Estimated by a model fitted to DFT

We ran surrogate HSE06 hybrid DFT on the F-Mn pair (F_O–Mn_i) in orthorhombic HfO2 (hafnium(IV) oxide) in Pca2_1 (remark: shallow levels aren't counted) and found that its transition level ε(2+/+) measured down from the CBM is 2.64 eV.